A fitted model's guesses for materials that may not exist.

We ran ML-DFT (r2SCAN) on Hf2O(AsO4)2 (#64) and found that its mean sound speed is 3.57 km/s.
We ran ML-DFT (r2SCAN) on Pt6Sn2B (C2/m) and found that its mean sound speed is 1.80 km/s.
We ran ML-DFT (r2SCAN) on ScMg2Ni4In (#123) and found that its mean sound speed is 3.12 km/s.
We ran ML-DFT (r2SCAN) on LaPt3Si (#99) and found that its mean sound speed is 2.34 km/s.
When EuSe (Fm-3m) is calculated with ML-r²SCAN+rVV10, the mean sound speed is 2.55 km/s.
When ordered Nb2Sn0.5Si0.5C (#187) is calculated with ML-DFT (r2SCAN), the mean sound speed is 3.92 km/s.
We ran ML-DFT (r2SCAN) on MgPt6P4 (#187) and found that its mean sound speed is 1.69 km/s.
We ran ML-DFT (r2SCAN) on Mn4FePb (#12) and found that its mean sound speed is 2.48 km/s.
We ran ML-r²SCAN+rVV10 on Ba4In6As7 (#229) and found that its mean sound speed is 2.23 km/s.
We ran ML-DFT (r2SCAN) on Ce4BGe2 (#63) and found that its mean sound speed is 2.43 km/s.
We ran ML-DFT (r2SCAN) on ScCr4Ge5 (#123) and found that its mean sound speed is 3.56 km/s.
When Pt2Te (#63) is calculated with ML-DFT (r2SCAN), the mean sound speed is 1.72 km/s.